NaIn5Se8 (F-43m, #216) / ML-r2SCAN+rVV10 / energy of the next conduction band above the lowest one 1.46 eV